Estimates for ideal, clean interfaces

Compound, Functional, Remark, Work of separation [J/m²]
P21/c Pt5Se4(001) on I4/mmm Mn2Au(001), ML-predicted r²SCAN+rVV10, -, 2.26
bcc W(100)/RbIO3(11-20) interface, ML-predicted r²SCAN+rVV10, this method failed a lab check: work of separation, 4.16
Ti(0001)/corundum-structured In2O3(01−12), ML-predicted r²SCAN+rVV10, this method failed a lab check: a work of adhesion's change between two substrates, 4.98
CdP2(100)/ZnGeP2(100) interface, ML-predicted r²SCAN+rVV10, -, 1.12
Fd-3m ScNi2(110) on Fd-3m Si(110), ML-predicted r²SCAN+rVV10, this method failed a lab check: work of separation, 4.03
CuBSe2(110)/MgBe2N2(10-11) interface, ML-predicted r²SCAN+rVV10, -, 0.44
LuS(100)/InP(100) interface, ML-predicted r²SCAN+rVV10, this method failed a lab check: work of separation, 1.36
TaNi2(001)/Ti3SiC2(10-12) interface, ML-predicted r²SCAN+rVV10, -, 4.47
TiC(100)/TiB(001) interface, ML-predicted r²SCAN+rVV10, -, 4.92
ScAl3(100)/RuGa2(001) interface, ML-predicted r²SCAN+rVV10, this method failed a lab check: work of separation, 2.98
P63/mmc PtSb(10-10) on P63/mmc TiSe(10-10), ML-predicted r²SCAN+rVV10, -, 0.64
BaNb7O9(001)/AlGaAs2(100) [zincblende (110)] interface, ML-predicted r²SCAN+rVV10, this method failed a lab check: work of separation, 0.71
tetragonal BaTiO3(100)/KTbS2(0001) interface, ML-predicted r²SCAN+rVV10, -, 0.49
Ca(111)/RuO2(101), ML-predicted r²SCAN+rVV10, "this method has passed no lab check, and failed one on pairs that react", 3.43
Fm-3m Pt(100) on I4/mmm TaNi2(110), ML-predicted r²SCAN+rVV10, -, 5.38
LaMg2(100)/NaF(100) interface, ML-predicted r²SCAN+rVV10, this method failed a lab check: work of separation, 0.58